Surrogate-model predictions for real and hypothetical materials.

Ag3Ge2AsPd18 (space group I-4) by ML-r²SCAN -> bulk-to-shear modulus ratio 4.5
La3Ag2B10Ir10 (space group I4/m) by ML-r²SCAN -> bulk-to-shear modulus ratio 2.7
La6SbAs2S3 (space group C2/m) by ML-r²SCAN+rVV10 -> bulk-to-shear modulus ratio 1.7
Sn3O2(AsO4) (space group Cmc21) by ML-r²SCAN -> bulk-to-shear modulus ratio 1.7
MnRu2Pd3 (space group Cmmm) by ML-r²SCAN -> bulk-to-shear modulus ratio 2.2
Y4GeAuSe2 (space group P2/m) by ML-r²SCAN -> bulk-to-shear modulus ratio 1.9
Zr2SiGa (space group Amm2) by ML-r²SCAN -> bulk-to-shear modulus ratio 1.6
AgLu2O4 (space group I4/mmm) by ML-r²SCAN -> bulk-to-shear modulus ratio 3.2